Ba3Fe2Ge4O14 [P321] | ML-r2SCAN | static dielectric constant: 12.3
AgGa(SO4)2 [C2/m] | ML-r2SCAN+rVV10 | formation energy: -1.47 eV/atom
Ca2PtIn3(11-28) [P6_3/mmc] | ML-r2SCAN | surface energy: 0.88 J/m2
CsBiMo2O8 (cesium bismuth double molybdate) [P-3] | ML-HSE06 | formation energy: -1.87 eV/atom
Cs9As4Au9Se2 [Pc] | ML-r2SCAN+rVV10 | static dielectric constant: 10.0
Sr3In3Ga2 [Cmcm], (132) surface | ML-r2SCAN | surface energy: 0.67 J/m2
Ba2YbInSe5 [Cmc21] | ML-r2SCAN+rVV10 | predicted band gap: 0.14 eV
amorphous In0.63La0.26W0.11O1.665 | ML-r2SCAN+rVV10 (remark: a learned potential made the glass) | formation energy: -2.36 eV/atom
amorphous Al0.37La0.34Ta0.21Hf0.08O1.75 | ML-r2SCAN+rVV10 (remark: a learned potential made the glass) | formation energy: -3.45 eV/atom
K5Y2Si4O13F [P21/m], Mg on Y's site, in the growth that favours it most | ML-r2SCAN with HSE06 band edges (remark: further charges may be stable) | formation energy with Fermi level in mid gap: 0.04 eV
orthorhombic BaAg2 (011)/monoclinic Zn2V2O7 (021) | ML-r2SCAN+rVV10 with HSE06 band edges (remark: this method failed a lab check) | electron barrier: 0.31 eV
CsAcF4 [P4/mmm] | ML-r2SCAN | hole mass: 4.4 m_e
Sr7MnFe6Cl34 [C2/m] | ML-HSE06 | electronic permittivity: 3.01
Tm3ZrGa4Rh [R32], (01-12) surface | ML-r2SCAN | surface energy: 1.50 J/m2
Sn [I41/amd], dilute Co solute | ML-r2SCAN | heat of solution from its element: 1.30 eV
BaSn2Pb3S6Cl4 [P-1], T = 300 K | ML-r2SCAN+rVV10 | isotopically pure lattice thermal conductivity: 0.59 W/(m K)